Surrogate-model predictions

Within ML-estimated r²SCAN+rVV10, R-3m PdCoO2(01-15) on C2/c SnNb2O6(100) (remark: this method failed a lab check: work of separation) is found to have an interface separation energy of 1 J/m².